Surrogate-model predictions

## ZnTe (F-43m), Sn migration by the interstitial mechanism, zinc-blende, charge 0
surrogate r2SCAN results
migration barrier: 0.66 eV

## Si2N2O (Cmc21), Te on O's site next to a vacancy of O
estimated HSE06 results
binding energy (positive if they attract) (Te_O(0) + v_O(+2) → Te_O–v_O(+2)): 0.89 eV

## cubic InP (F-43m), (S_{P} + Ti_{In}) complex
ML-predicted HSE06 results
binding energy (positive if they attract) (S_P(+1) + Ti_In(+1) → S_P–Ti_In(+2)): -0.5 eV

## zincblende CdTe, (Al_{Cd} + Si_{Cd}) complex
surrogate HSE06 results
binding energy (positive if they attract) (Al_Cd(+1) + Si_Cd(+2) → Al_Cd–Si_Cd(+3)): -0.41 eV

## beta-Si3N4 (P63/m), (As_{N} + In_{Si}) complex
ML-estimated HSE06 results
binding energy (positive if they attract) (As_N(+1) + In_Si(0) → As_N–In_Si(+1)): 1.99 eV

## rutile GeO2 (P42/mnm), P on O's site next to interstitial Ni
ML-predicted HSE06 results
remark: shallow levels aren't counted
transition level above valence band (0/-1): 3.44 eV

## ordered Hf0.5Zr0.5O2 (Pc), (P_{Hf} + W_{Hf}) complex, an ordered alloy
ML-estimated HSE06 results
binding energy (positive if they attract) (P_Hf(-1) + W_Hf(0) → P_Hf–W_Hf(-1)): 0.22 eV

## TiC (Fm-3m), Pd migration by the vacancy mechanism, rock-salt, on Ti's site, paired with a vacancy of Ti
surrogate r2SCAN results
migration barrier: 4.77 eV